Estimates, from a fitted model

# ML-estimated lattice parameter c [Å]; ML-estimated volume per atom [Å³/atom]; ML-estimated highest phonon frequency [cm-1]; ML-estimated H_V [HV]; ML-estimated room-temperature thermal conductivity [W/(m K)]
hexagonal TaFe1.42V0.58 (P6_3/mmc, hexagonal) 9.52 13.55 355 1428 7.7
hexagonal AlHoSi (P6/mmm, hexagonal) 6.36 19.36 394 495 24.8